Machine-learning estimates, not calculations

Crystal, Theory, Remark, Work of separation [J/m²]
HfSi₂ (001) grown on LaCuOS (101), surrogate r2SCAN+rVV10, this method failed a lab check: work of separation, 1.38
In (101) bonded to bixbyite-type Sc₂O₃ (110), surrogate r2SCAN+rVV10, this method failed a lab check: a work of adhesion's change between two substrates, 0.76
Zr (0001) bonded to rock salt-type MgO (110), surrogate r2SCAN+rVV10, this method failed a lab check: a work of adhesion's change between two substrates, 2.47
ScAs (100) grown on LaOF (001), surrogate r2SCAN+rVV10, this method failed a lab check: work of separation, 1.7
FePd (101) grown on PtSn₂ (111), surrogate r2SCAN+rVV10, -, 2.15
Im-3m Fe(110) on R-3m TlBiTe2(0001), surrogate r2SCAN+rVV10, this method failed a lab check: work of separation, 0.68
Zr (0001) grown on hexagonal Co (101̄0), surrogate r2SCAN+rVV10, -, 4.49
P-3m1 BaMg2As2(0001) on Pnma LaYO3(110), surrogate r2SCAN+rVV10, -, 1.22
I4/mcm CuAl2(101) on Cmcm V2B3(010), surrogate r2SCAN+rVV10, -, 3.93
I4/mmm TiAl3(112) on P-43m Cu3VS4(110), surrogate r2SCAN+rVV10, this method failed a lab check: work of separation, 1.39
Be (0001) bonded to HfO₂ (101) (tetragonal zirconia type), surrogate r2SCAN+rVV10, this method failed a lab check: a work of adhesion's change between two substrates, 1.19
P-3m1 Pr2O2Se(0001) on I4/mmm Ba2ZnN2(001), surrogate r2SCAN+rVV10, -, 0.79
Pd (111) grown on NiSi₂ (111), surrogate r2SCAN+rVV10, -, 4.13
rhombohedral BaTiO₃ (112̄0) grown on GdScO₃ (001), surrogate r2SCAN+rVV10, -, 2.84
Cmcm VB(010) on Fm-3m GeTe(111), surrogate r2SCAN+rVV10, this method failed a lab check: work of separation, 2.75
Tl(0001) on Y-ended YB2(0001) (aluminium diboride structure), surrogate r2SCAN+rVV10, "this method has passed no lab check, and failed one on pairs that react", 1.6
Pnma Sb2Se3(100) on P4/nmm CaHBr(001), surrogate r2SCAN+rVV10, -, 0.19
ZrPtGe (001) grown on Fe₃Al (100), surrogate r2SCAN+rVV10, -, 3.89
VB (010) grown on Cu₂ZnSiS₄ (010), surrogate r2SCAN+rVV10, this method failed a lab check: work of separation, 2.02
Ni₃N (101̄1) grown on hexagonal NbN (101̄0), surrogate r2SCAN+rVV10, -, 3.09
RbLaO₂ (101̄4) grown on BaSiN₂ (010), surrogate r2SCAN+rVV10, -, 0.47
RuO₂ (100) grown on MgO (100), surrogate r2SCAN+rVV10, this method failed a lab check: work of separation, 0.9
Be(0001) on Mo2C(111) (ζ-Fe2N structure), surrogate r2SCAN+rVV10, "this method has passed no lab check, and failed one on pairs that react", 3.14
Y₂Ti₂O₇ (110) grown on LaOF (100), surrogate r2SCAN+rVV10, -, 1.12
BaCO₃ (001) grown on Sm₂O₂S (0001), surrogate r2SCAN+rVV10, -, 0.36
BiInO₃ (010) grown on Mg₂GeO₄ (110), surrogate r2SCAN+rVV10, -, 2.76
Fd-3m LaRu2(100) on Fm-3m ScB12(110), surrogate r2SCAN+rVV10, -, 3.95
Zr (101̄1) grown on CuAl₂ (211), surrogate r2SCAN+rVV10, -, 3.43
Ti₆O (101̄0) grown on CaCrO₄ (110), surrogate r2SCAN+rVV10, this method failed a lab check: work of separation, 3.26
TaP (101) grown on Nd₂O₃ (0001), surrogate r2SCAN+rVV10, this method failed a lab check: work of separation, 1.61
Th (111) grown on Ag₂GeS₃ (110), surrogate r2SCAN+rVV10, this method failed a lab check: work of separation, 2.96
Be(0001) on Ti-ended Ti2AlN(0001) (211 MAX structure), surrogate r2SCAN+rVV10, "this method has passed no lab check, and failed one on pairs that react", 4.61